Estimates, from a fitted model

Columns: ML-estimated band gap [electron volts]; ML-estimated formation enthalpy [eV atom⁻¹]; ML-estimated bulk modulus [GPa]
RbTb2AgS4 is 2.22, -1.83, 56
Ba2H10Mg3 is 3.55, -0.44, 39.4
Bi2DyNbO7 is 2.99, -2.41, 99
SrAg2SiTe4 is 1.13, -0.58, 33.9
Ca2Fe3Se8Y is 0.44, -1.16, 51
Ag3PbSb2.4Ga0.6S7 is 1.50, -0.33, 36.7
In3S6Tm is 1.26, -1.13, 72
Cs2.7Tl0.3Sb2Cl9 is 2.86, -1.54, 13.9
Mn3Ta1.7Bi0.3O8 is 2.89, -2.53, 150
Au2CuS4 (I4/mmm) is 0.95, -0.09, 46.4
Ag0.92Cu0.08CrSe2 is 0.52, -0.52, 59
Se3TaTl is 0.43, -0.73, 33.3
OPdS is 1.34, -0.54, 45.8
Bi3Br9Ga2Mg3S6 is 2.13, -1.04, 26.9
Bi8K2S3 is 0.51, -0.38, 28.9
Ba4CaCr3Gd2O17 is 2.34, -2.87, 71
Ni0.96Pt0.04S is 0.17, -0.50, 113
S6TiTm2Zn is 1.12, -1.76, 72
Zr0.4Os0.6S2 is 1.00, -0.92, 53
SrSc1.96Y0.04O4 is 5.48, -3.73, 150
Er3Eu2I13 is 2.70, -1.66, 16.3
BaPdTeF (P4/nmm) is 1.21, -2.12, 55
Sm2Mn0.99Mg0.01NiO6 is 1.58, -2.82, 175
SrNa0.7Rb0.3Al5O9 is 5.91, -3.31, 91